# A fitted model's guesses for known or invented materials (not calculations)

compound & method & remark & per-atom formation energy [eV atom⁻¹] \\
\hline
amorphous Mg50Sb36Ti14 oxide & ML-r²SCAN & a learned potential made the glass & -2.5 \\
amorphous S32Sb13As12Se43 & ML-r²SCAN+D3 & a learned potential made the glass & 0.0 \\
amorphous Si0.59La0.28Al0.13O1.795 & ML-r²SCAN & a learned potential made the glass & -3.2 \\
amorphous Si0.49Ta0.35Y0.16O2.095 & ML-r²SCAN & a learned potential made the glass & -3.1 \\
amorphous As10Ge35Si8Te47 & ML-r²SCAN+D3 & a learned potential made the glass & 0.1 \\
amorphous Al0.38Te0.31Sc0.31OxNy (N/(N+O) = 0.15) & ML-r²SCAN & a learned potential made the glass & -2.5 \\
amorphous As5Ga8Ge5Te82 & ML-r²SCAN+D3 & a learned potential made the glass & 0.0 \\
amorphous Al0.46Sc0.31Si0.23O1.615 & ML-r²SCAN & a learned potential made the glass & -3.2 \\
amorphous Si0.66Al0.15Mg0.1La0.09O1.78 & ML-r²SCAN & a learned potential made the glass & -3.0 \\
amorphous Si0.45Al0.35Mg0.2O1.625 & ML-r²SCAN & a learned potential made the glass & -3.0 \\
amorphous Ta46Se44Ti10 oxide & ML-r²SCAN & a learned potential made the glass & -2.3 \\
amorphous Si23Te77 & ML-r²SCAN+D3 & a learned potential made the glass & 0.0 \\
amorphous Al0.71Si0.29OxNy (N/(N+O) = 0.17) & ML-r²SCAN & a learned potential made the glass & -2.7 \\
amorphous Ge19Sb30Si9Te34Se8 & ML-r²SCAN+D3 & a learned potential made the glass & 0.0 \\
amorphous Si0.61Y0.34Ti0.05OxNy (N/(N+O) = 0.14) & ML-r²SCAN & a learned potential made the glass & -2.9 \\
amorphous Mg oxynitride with 28% N & ML-r²SCAN & a learned potential made the glass & -2.0 \\